Estimates for ideal, clean interfaces

At the ML-predicted r²SCAN+rVV10 level, Cmcm TaB(010) on Fm-3m Co2MnGa(110) shows a W_sep of 4.97 J m⁻².
At the ML-predicted r²SCAN+rVV10 level, Sr2Nb5O9(001) [P4/mmm] grown on C(100) [Fd-3m] (remark: this method failed a lab check: work of separation) shows a W_sep of 3.28 J m⁻².
According to ML-predicted r²SCAN+rVV10, Ti4O5(101) [I4/m] grown on CaZnF4(112) [I41/a] (remark: this method failed a lab check: work of separation) has a W_sep of 2.49 J m⁻².
At the ML-predicted r²SCAN+rVV10 level, Y3Ge5(001) [Fdd2] grown on YGe(010) [Cmcm] shows a W_sep of 1.81 J m⁻².
According to ML-predicted r²SCAN+rVV10, CaAg(010) [Cmcm] grown on NbAu2(11-20) [P6/mmm] has a W_sep of 2.28 J m⁻².
According to ML-predicted r²SCAN+rVV10, I4/mcm Ta5Si3(110) on Pm-3m SrTl(111) has a W_sep of 2.25 J m⁻².
At the ML-predicted r²SCAN+rVV10 level, NiWO4(120) [P2/c] grown on AlInN2(010) [Pmc21] [wurtzite (10-10)] shows a W_sep of 1.36 J m⁻².
According to ML-predicted r²SCAN+rVV10, BiVO4(11-1) [C2/c] grown on La2O3(0001) [P-3m1] has a W_sep of 0.72 J m⁻².
According to ML-predicted r²SCAN+rVV10, Sc2C(01-11) [P-3m1] grown on SrMoO4(101) [I41/a] (remark: this method failed a lab check: work of separation) has a W_sep of 1.48 J m⁻².
According to ML-predicted r²SCAN+rVV10, SrHg(110) [Pm-3m] grown on BaZnO2(10-10) [P3121] (remark: this method failed a lab check: work of separation) has a W_sep of 1.57 J m⁻².
At the ML-predicted r²SCAN+rVV10 level, Mo3Si(100) [Pm-3n] grown on ScPt(110) [Pm-3m] shows a W_sep of 3.41 J m⁻².
At the ML-predicted r²SCAN+rVV10 level, Y-ended YB2(11−21) with an Os(0001) overlayer (remark: this method has passed no lab check, and failed one on pairs that react) shows a W_sep of 2.8 J m⁻².
According to ML-predicted r²SCAN+rVV10, Re(0001) on N-ended TaN(11−21) (ε-TaN structure) (remark: this method has passed no lab check, and failed one on pairs that react) has a W_sep of 3.55 J m⁻².
According to ML-predicted r²SCAN+rVV10, MgB7(010) [Imma] grown on MgAl2O4(110) [Fd-3m] has a W_sep of 2.02 J m⁻².
At the ML-predicted r²SCAN+rVV10 level, PtGe2(110) [Pnnm] grown on Pb(111) [Fm-3m] shows a W_sep of 1.13 J m⁻².
According to ML-predicted r²SCAN+rVV10, FeNi3(100) [Pm-3m] grown on Y2BiO2(101) [I4/mmm] has a W_sep of 1.78 J m⁻².
According to ML-predicted r²SCAN+rVV10, ZrSi2(001) [Cmcm] grown on Ir3Si4(100) [Pnma] has a W_sep of 2.87 J m⁻².
At the ML-predicted r²SCAN+rVV10 level, HfO2(001) [P42/nmc] grown on ZrO2(001) [P42/nmc] shows a W_sep of 2.63 J m⁻².
At the ML-predicted r²SCAN+rVV10 level, BiNbO4(010) [Pnna] grown on ZnCr2O4(111) [Fd-3m] shows a W_sep of 1.25 J m⁻².
At the ML-predicted r²SCAN+rVV10 level, PaAs2(001) [P4/nmm] grown on SrZrO3(110) [Pm-3m] (remark: this method failed a lab check: work of separation) shows a W_sep of 1.59 J m⁻².
According to ML-predicted r²SCAN+rVV10, Ru(10-11) [P63/mmc] grown on Mo5Si3(101) [I4/mcm] has a W_sep of 5.27 J m⁻².
According to ML-predicted r²SCAN+rVV10, LaGaO3(120) with a Nb(110) overlayer (remark: this method failed a lab check: a work of adhesion's change between two substrates) has a W_sep of 2.35 J m⁻².
According to ML-predicted r²SCAN+rVV10, Nb4O5(101) [P42/nmc] grown on PtSi(011) [Pnma] has a W_sep of 2.08 J m⁻².
At the ML-predicted r²SCAN+rVV10 level, Pt2Si(101) [I4/mmm] grown on TaN(10-10) [P-6m2] shows a W_sep of 1.37 J m⁻².